Estimates, from a fitted model

For each compound: ML-estimated enthalpy of formation [eV/atom]; ML-estimated bulk modulus B [gigapascals]; ML-estimated melting point [kelvins]
K2Ru2O4 is -1.33 100 1400
Tl8TiSe6 is -0.51 24 840
Ge3Ta is -0.22 140 1500
SrTe3 is -0.95 29 1100
ScH3Se3 is -0.70 19 670
PtBr2 (platinous bromide) is -0.32 19 680
GdFeS3 is -1.45 80 1500
Hg2O5 is -0.07 37 590
PrBe13 is -0.15 110 2000
Cs2KLuF6 is -3.59 34 1300
Bi3Pd5 is -0.30 110 1100
LaO (lanthanum monoxide) is -3.13 130 2700
MoIr0.645N0.215 (Fm-3m, no. 225) is -0.21 360 2000
Na2Ca2Se3O12 is -1.77 49 1100
CaGa4 is -0.36 59 890
BaB2 (barium diboride) is -0.17 65 1900
B4.222C0.85Ge0.15 is -0.10 220 2400
Y2SeO2 is -3.57 110 2300
NdBr4 is -1.89 21 790
WNb2O6 is -2.57 190 1800
In2Pb is -0.02 37 380
DyInO3 (dysprosium indate) is -2.92 170 2300
AsF3 is -2.19 9 300
Cs2B2H2O5 is -2.13 25 800